- tetragonal Ce16S4Sb8Se3Te (P4/mmm): ML-r²SCAN+rVV10 plasma frequency 1.94 eV
- tetragonal Ga4Sb2SnTe (I-42m), H interstitial defect: an ML model of the study of a defect (r²SCAN+rVV10, against HSE06's band edges) (remark: further charges may be stable) defect's formation energy in mid-gap, under the growth that favours it 1.76 eV
- amorphous Zr0.7Tm0.3O1.85/4H-SiC heterojunction: ML-r²SCAN with hybrid band edges (remark: a learned potential made the glass; this method failed a lab check; 4f levels left out) electron barrier 0.33 eV
- monoclinic Br9S2SeSi12 (P21/c): ML-r²SCAN+rVV10 formation energy -0.47 eV/atom